Machine-learning estimates, not calculations

ThIr$_5$(10$\bar{1}$0) with an In(101) overlayer by ML-estimated r²SCAN+rVV10 -> work of separation (WoS) 2.9 J m⁻²
Th(111) with a Ru(10$\bar{1}$1) overlayer by ML-estimated r²SCAN+rVV10 -> work of separation (WoS) 4.4 J m⁻²
Ba$_2$PCl(01$\bar{1}$2) with a RbYS$_2$(0001) overlayer by ML-estimated r²SCAN+rVV10 -> work of separation (WoS) 0.9 J m⁻²
Pnnm Zr2Se(010) on P-4m2 CdZnTe2(100) [zincblende (110)] by ML-estimated r²SCAN+rVV10 (remark: this method failed a lab check: work of separation) -> work of separation (WoS) 1.6 J m⁻²
PbTe(100) with a Ca$_4$Sb$_2$O(001) overlayer by ML-estimated r²SCAN+rVV10 -> work of separation (WoS) 0.9 J m⁻²
NaYS$_2$(0001) with an Ag$_3$AsS$_4$(010) overlayer by ML-estimated r²SCAN+rVV10 -> work of separation (WoS) 0.4 J m⁻²
Ba$_2$Bi$_2$O$_5$(011) with a Na(100) overlayer by ML-estimated r²SCAN+rVV10 (remark: this method failed a lab check: work of separation) -> work of separation (WoS) 0.9 J m⁻²
interface between W(110) and B-type pentoxide-type Ta$_2$O$_5$(111) by ML-estimated r²SCAN+rVV10 (remark: this method failed a lab check: a work of adhesion's change between two substrates) -> interfacial cleavage energy 1.9 J m⁻²